Estimates for ideal, clean interfaces

{"formula": "Cmcm ZrGe2(010) on I-42d ZnGeAs2(100)", "xc": "ML-predicted r2SCAN+rVV10", "remark": "this method failed a lab check: work of separation", "work of separation per unit area [J m⁻²]": 1.62}
{"formula": "R-3m PtCoO2(0001) on P63mc Ru7B3(10-10)", "xc": "ML-predicted r2SCAN+rVV10", "work of separation per unit area [J m⁻²]": 5.39}
{"formula": "Mo3Si (100)/Cu6Sn5 (001)", "xc": "ML-predicted r2SCAN+rVV10", "work of separation per unit area [J m⁻²]": 3.19}
{"formula": "NiSi (001)/FeAl6 (001)", "xc": "ML-predicted r2SCAN+rVV10", "work of separation per unit area [J m⁻²]": 3.19}
{"formula": "I222 Ag2BaSnSe4(010) on P-3m1 CaZn2As2(0001)", "xc": "ML-predicted r2SCAN+rVV10", "work of separation per unit area [J m⁻²]": 0.45}
{"formula": "WN (10-10)/AgInSe2 (110)", "xc": "ML-predicted r2SCAN+rVV10", "remark": "this method failed a lab check: work of separation", "work of separation per unit area [J m⁻²]": 0.42}
{"formula": "TmAu (110)/TeO3 (01-12)", "xc": "ML-predicted r2SCAN+rVV10", "remark": "this method failed a lab check: work of separation", "work of separation per unit area [J m⁻²]": 4.91}
{"formula": "ZnAl2O4 (110)/Ge3N4 (10-10)", "xc": "ML-predicted r2SCAN+rVV10", "work of separation per unit area [J m⁻²]": 2.93}
{"formula": "Mo2C (010)/WTe2 (001)", "xc": "ML-predicted r2SCAN+rVV10", "work of separation per unit area [J m⁻²]": 1.42}
{"formula": "cubic ZrO2 (111)/KCuO2 (110)", "xc": "ML-predicted r2SCAN+rVV10", "work of separation per unit area [J m⁻²]": 0.33}
{"formula": "TmNiSb (110)/cubic GeTe (100)", "xc": "ML-predicted r2SCAN+rVV10", "work of separation per unit area [J m⁻²]": 1.41}
{"formula": "P63/mmc WSe2(0001) on P4/nmm BiOCl(001)", "xc": "ML-predicted r2SCAN+rVV10", "work of separation per unit area [J m⁻²]": 0.28}
{"formula": "InGaAs2 (100) [zincblende (110)]/Cu2SiS3 (010)", "xc": "ML-predicted r2SCAN+rVV10", "work of separation per unit area [J m⁻²]": 0.48}
{"formula": "R-3m Sb(0001) on R3m MoS2(0001)", "xc": "ML-predicted r2SCAN+rVV10", "remark": "this method failed a lab check: work of separation", "work of separation per unit area [J m⁻²]": 0.28}
{"formula": "Cmcm ScGe(001) on I4/mmm In(101)", "xc": "ML-predicted r2SCAN+rVV10", "work of separation per unit area [J m⁻²]": 1.3}
{"formula": "YSi (111)/InP (110)", "xc": "ML-predicted r2SCAN+rVV10", "remark": "this method failed a lab check: work of separation", "work of separation per unit area [J m⁻²]": 1.32}
{"formula": "Tm2O3 (110)/cubic ZnS (110)", "xc": "ML-predicted r2SCAN+rVV10", "work of separation per unit area [J m⁻²]": 1.31}
{"formula": "Ho (10-10)/V (110)", "xc": "ML-predicted r2SCAN+rVV10", "work of separation per unit area [J m⁻²]": 3.26}
{"formula": "AuZn (100)/monoclinic HfZrO4 (001) [ferroelectric hafnia (100)]", "xc": "ML-predicted r2SCAN+rVV10", "remark": "this method failed a lab check: work of separation", "work of separation per unit area [J m⁻²]": 1.23}
{"formula": "hexagonal NbN (10-12)/Ba3P4 (010)", "xc": "ML-predicted r2SCAN+rVV10", "remark": "this method failed a lab check: work of separation", "work of separation per unit area [J m⁻²]": 1.95}
{"formula": "Ti3SiC2 (10-12)/Zr3O (11-23)", "xc": "ML-predicted r2SCAN+rVV10", "work of separation per unit area [J m⁻²]": 3.67}
{"formula": "NbAu2 (10-10)/PdCoO2 (01-15)", "xc": "ML-predicted r2SCAN+rVV10", "work of separation per unit area [J m⁻²]": 4.31}
{"formula": "β-Co (100)/Ca2Sn (100)", "xc": "ML-predicted r2SCAN+rVV10", "remark": "this method failed a lab check: work of separation", "work of separation per unit area [J m⁻²]": 1.76}
{"formula": "ScB12 (111)/WB2 (0001)", "xc": "ML-predicted r2SCAN+rVV10", "work of separation per unit area [J m⁻²]": 8.59}